Formula; Symmetry; System; Theory; Valence band maximum below the vacuum level [eV]
SrBi3SbO10; P-1; (20-1) surface, from the bulk band edges; ML-r²SCAN; 6.3
Sr3CdHSeF7(12-32) surface; R3m; from the bulk band edges; ML-HSE06; 5.3
Sr7MgTa32O88(10-11) surface; P312; from the bulk band edges; ML-r²SCAN; 7.7
Ba3SiP3; P21/c; (100) surface, from the bulk band edges; ML-HSE06; 2.7
Rb2K3IO6(110) surface; C2/m; from the bulk band edges; ML-r²SCAN; 3.1
C13H21NO3(001) surface; P21; from the bulk band edges; ML-r²SCAN; 5.2
NaSr3RuO6; R-3c; (11-20) surface, from the bulk band edges; ML-r²SCAN; 3.2
Bi2ZnTiO6(1-11) surface; P1; from the bulk band edges; ML-r²SCAN; 6.4
CdSn2O5; C2/c; (100) surface, from the bulk band edges; ML-r²SCAN; 6.8
Ca2SnSbAs(10-1) surface; P21/m; from the bulk band edges; ML-r²SCAN+rVV10; 3.9
Ba2ZnCoO4; Pmma; (111) surface, from the bulk band edges; ML-HSE06; 3.9
KYSe2(10-14) surface; R-3m; from the bulk band edges; ML-HSE06; 5.2
Na2UF6; P-3; (10-12) surface, from the bulk band edges; ML-r²SCAN+U; 6.4
Sr2Pd(CO4)2(11-1) surface; C2/m; from the bulk band edges; ML-r²SCAN; 5.8
RbMgHF2(110) surface; P4/mmm; from the bulk band edges; ML-r²SCAN; 5.9
C8H14N2O9Ba(110) surface; C2/c; from the bulk band edges; ML-HSE06; 7.1
CdBeSe2(001) surface; P-4m2; from the bulk band edges; ML-HSE06; 5.4
SrBi6O4(PO4)4(001) surface; P-1; from the bulk band edges; ML-r²SCAN; 6.1
Li2TiCl4(010) surface; Pbam; from the bulk band edges; ML-r²SCAN+U; 4.9
Al3CrO6(10-11) surface; R3; from the bulk band edges; ML-HSE06; 8.1
Rh2S3(01-1) surface; P-1; from the bulk band edges; ML-r²SCAN+rVV10; 5.6
NaAmTe2O8(110) surface; C2/c; from the bulk band edges; ML-r²SCAN; 6.0
RbNiPO4·H2O(010) surface; Pmn21; from the bulk band edges; ML-r²SCAN+U; 4.9
LaInTe2(101) surface; I41/amd; from the bulk band edges; ML-r²SCAN; 3.9
Tl3BiSc2S6(201) surface; C2/m; from the bulk band edges; ML-r²SCAN; 4.6
K3BSe3; P21/c; (001) surface, from the bulk band edges; ML-r²SCAN+rVV10; 3.9
YAu3O4F4(10-2) surface; P21; from the bulk band edges; ML-HSE06; 8.8
AlV2BiSe2O12(111) surface; Aem2; from the bulk band edges; ML-r²SCAN; 7.5
Li2Ga2WSe2O6; Pm; (120) surface, from the bulk band edges; ML-HSE06; 5.6
Be2InRhO6; P21/c; (010) surface, from the bulk band edges; ML-HSE06; 7.2
ZrO2(110) surface; Pbcn; from the bulk band edges; ML-r²SCAN; 6.6